Surrogate-model predictions

Q: What does ML-predicted r2SCAN+rVV10 give for the CoAl (110)/WO3 (001) interface (remark: this method failed a lab check: a work of adhesion's change between two substrates)?
A: The work of interfacial separation per unit area is 1.26 J/m2.

Task: estimate the ML-predicted r2SCAN+rVV10 result for LaTaO4 (100) grown on RbCaF3 (110).
Answer: interface separation energy 0.82 J/m2

Task: estimate the ML-predicted r2SCAN+rVV10 result for SrGa4 (101) grown on Bi2O2Se (112) (remark: this method failed a lab check: work of separation).
Answer: interface separation energy 1.39 J/m2

Task: estimate the ML-predicted r2SCAN+rVV10 result for LaBi (100) grown on TaAs2 (20-1).
Answer: interface separation energy 1.4 J/m2

Task: estimate the ML-predicted r2SCAN+rVV10 result for Hf5Ge3 (10-11) grown on TiGe2 (111).
Answer: interface separation energy 3.3 J/m2

Task: estimate the ML-predicted r2SCAN+rVV10 result for MoP (10-11) grown on PdHg (101).
Answer: interface separation energy 2.46 J/m2

Q: What does ML-predicted r2SCAN+rVV10 give for WS2 (0001) grown on Nb2Se9 (010)?
A: The interface separation energy is 0.24 J/m2.

Q: What does ML-predicted r2SCAN+rVV10 give for Nb5N6 (0001) grown on YbIn (110)?
A: The interface separation energy is 2.08 J/m2.

Q: What does ML-predicted r2SCAN+rVV10 give for CoPt (001) grown on FePt (101)?
A: The interface separation energy is 4.43 J/m2.

Q: What does ML-predicted r2SCAN+rVV10 give for Fe3Al (100) grown on ZrSiO4 (110) (remark: this method failed a lab check: work of separation)?
A: The interface separation energy is 1.36 J/m2.

Task: estimate the ML-predicted r2SCAN+rVV10 result for P6/mmm YSi2(10-10) on R-3m Ba3Nb2O8(01-12) (remark: this method failed a lab check: work of separation).
Answer: interface separation energy 0.63 J/m2

Q: What does ML-predicted r2SCAN+rVV10 give for TiW (100) [bcc (100)] grown on NbC (100)?
A: The interface separation energy is 5.06 J/m2.

Q: What does ML-predicted r2SCAN+rVV10 give for KI (100) grown on La2O2Se (0001)?
A: The interface separation energy is 0.28 J/m2.

Task: estimate the ML-predicted r2SCAN+rVV10 result for CoGe2 (110) grown on Sr3Sn2O7 (100) (remark: this method failed a lab check: work of separation).
Answer: interface separation energy 1.39 J/m2

Q: What does ML-predicted r2SCAN+rVV10 give for Pd4S (100) grown on SrO2 (001) (remark: this method failed a lab check: work of separation)?
A: The interface separation energy is 0.93 J/m2.

Q: What does ML-predicted r2SCAN+rVV10 give for PtSn2 (111) grown on ZnSe (111)B (remark: this method failed a lab check: work of separation)?
A: The interface separation energy is 0.89 J/m2.

Q: What does ML-predicted r2SCAN+rVV10 give for NbGa3 (101) grown on Ti5Si3 (0001)?
A: The interface separation energy is 3.35 J/m2.

Task: estimate the ML-predicted r2SCAN+rVV10 result for VB2 (10-11) grown on CeO2 (110) (remark: this method failed a lab check: work of separation).
Answer: interface separation energy 1.38 J/m2

Q: What does ML-predicted r2SCAN+rVV10 give for AuSn4 (001) grown on SnO2 (110) (remark: this method failed a lab check: work of separation)?
A: The interface separation energy is 1.04 J/m2.

Q: What does ML-predicted r2SCAN+rVV10 give for ZrH2 (112) grown on hexagonal GaN (10-10) (remark: this method failed a lab check: work of separation)?
A: The interface separation energy is 3.02 J/m2.

Q: What does ML-predicted r2SCAN+rVV10 give for PbSe (100) grown on MgI2 (0001)?
A: The interface separation energy is 0.23 J/m2.

Q: What does ML-predicted r2SCAN+rVV10 give for CuAu (110) grown on CaAgAs (10-10) (remark: this method failed a lab check: work of separation)?
A: The interface separation energy is 2.31 J/m2.

Q: What does ML-predicted r2SCAN+rVV10 give for CaP (10-10) grown on BiFeO3 (11-20)?
A: The interface separation energy is 2.33 J/m2.

Q: What does ML-predicted r2SCAN+rVV10 give for V2AlC (0001) grown on Yb (100)?
A: The interface separation energy is 2.58 J/m2.

Q: What does ML-predicted r2SCAN+rVV10 give for Pm-3m CuAu3(111) on R-3m Bi4Se3(0001)?
A: The interface separation energy is 0.99 J/m2.

Q: What does ML-predicted r2SCAN+rVV10 give for NiSi (001) grown on ZnSiN2 (010) (remark: this method failed a lab check: work of separation)?
A: The interface separation energy is 2.68 J/m2.

Task: estimate the ML-predicted r2SCAN+rVV10 result for Ga (111) grown on CuAlS2 (110) (remark: this method failed a lab check: work of separation).
Answer: interface separation energy 0.79 J/m2

Q: What does ML-predicted r2SCAN+rVV10 give for MgAu (100) grown on Ca3BiN (100) (remark: this method failed a lab check: work of separation)?
A: The interface separation energy is 1.29 J/m2.

Q: What does ML-predicted r2SCAN+rVV10 give for the Pd (111)/Ti-terminated CaTiO3 (010) interface (remark: this method failed a lab check: a work of adhesion's change between two substrates)?
A: The work of interfacial separation per unit area is 1.33 J/m2.

Q: What does ML-predicted r2SCAN+rVV10 give for V2C (111) grown on AgInO2 (01-12) (remark: this method failed a lab check: work of separation)?
A: The interface separation energy is 2.94 J/m2.

Task: estimate the ML-predicted r2SCAN+rVV10 result for Fm-3m Ag(111) on Pm-3m SmRh(100).
Answer: interface separation energy 2.74 J/m2

Task: estimate the ML-predicted r2SCAN+rVV10 result for Pd (111) grown on PbF2 (111) (remark: this method failed a lab check: work of separation).
Answer: interface separation energy 0.8 J/m2